Learned estimates of DFT results for materials that may not exist (not first-principles results)

Task: estimate the ML-HSE06 result for AcNaSe2 [R-3m].
Answer: electronic dielectric constant 4.97

Task: estimate the ML-r²SCAN and HSE06 result for Ce2Na3NpS6 [C2/m].
Answer: electronic dielectric constant 4.82

Task: estimate the ML-PBEsol+U result for CoNi2Sb2TeS6O6 [P21].
Answer: electronic dielectric constant 7.33

Q: What does ML-r²SCAN and r²SCAN+rVV10 give for Bi4Br3IO4 [P4/nmm]?
A: The electronic dielectric constant is 6.59.

Q: What does ML-r2SCAN give for Cl6GeInRb [Pc]?
A: The electronic dielectric constant is 3.07.

Task: estimate the ML-r2SCAN result for CuN3Sr2Zn2 [P6_3/mmc].
Answer: electronic dielectric constant 7.26

Task: estimate the ML-r²SCAN and r²SCAN+rVV10 result for InGeF3 [P21/m].
Answer: electronic dielectric constant 3.81

Q: What does ML-r2SCAN give for Ba2YNbO6 [I4/m]?
A: The ion-clamped dielectric constant (r²SCAN) is 4.46.

Q: What does ML-r²SCAN+U and HSE06 give for Ca8MnMo4O22Sn2 [C2/m]?
A: The electronic dielectric constant is 4.90.

Q: What does ML-r²SCAN and r²SCAN+rVV10 give for CaAu2SnSe4 [I222]?
A: The electronic dielectric constant is 7.02.

Task: estimate the ML-HSE06 result for AlB3F12 [P-3c1].
Answer: electronic dielectric constant 1.86

Task: estimate the ML-HSE06 result for AlN4ScSr3 [P2_1].
Answer: electronic dielectric constant 5.17

Task: estimate the ML-r2SCAN result for CFMgO3Rb [P-62m].
Answer: electronic dielectric constant 2.29

Task: estimate the ML-HSE06 result for AtDyO [P4/nmm].
Answer: electronic dielectric constant 4.91

Task: estimate the ML-r2SCAN result for Rb2Ba4U2SiSe2S10 [Immm].
Answer: ion-clamped dielectric constant (r²SCAN) 5.30

Q: What does ML-r2SCAN give for NaIn2PSe2 [I-4m2]?
A: The ion-clamped dielectric constant (r²SCAN) is 6.38.

Task: estimate the ML-r²SCAN+U and HSE06 result for K2MnO10Si4 [P-1].
Answer: electronic dielectric constant 2.35

Task: estimate the ML-r2SCAN result for Al2Ga4O9 [Pmn2_1].
Answer: ion-clamped dielectric constant (r²SCAN) 3.39

Task: estimate the ML-r²SCANh result for Cd2Lu2O9SnSr2 [P-1].
Answer: electronic dielectric constant 3.84

Task: estimate the ML-HSE06 result for La12NaO24Sn2V [P1].
Answer: electronic dielectric constant 3.84

Task: estimate the ML-HSE06, on the structure from r²SCAN result for Bi3ClO4 [Cmcm].
Answer: ion-clamped dielectric constant from the HSE06 hybrid functional 4.82

Q: What does ML-r²SCAN+U give for Cu3Li2Na3Se12Ti4 [P-1]?
A: The electronic dielectric constant is 10.3.

Q: What does ML-r2SCAN give for Al4O12P2Sr [Aem2]?
A: The electronic dielectric constant is 2.55.

Task: estimate the ML-HSE06 result for C17H23NO4 [P1].
Answer: electronic dielectric constant 2.53